| crystal | theory | remark | estimated Tauc gap [eV] |
|---|---|---|---|
| amorphous Ge76Si21Ti3 oxide | ML-r2SCAN with HSE06's shift | a learned potential made the glass; this method failed a lab check | 5.2 |
| melt-quenched amorphous 81TiO2-13.1Al2O3-3.6Bi2O3-2.4Nb2O5 (mol%) | ML-r2SCAN with HSE06's shift | a learned potential made the glass; this method failed a lab check | 4.0 |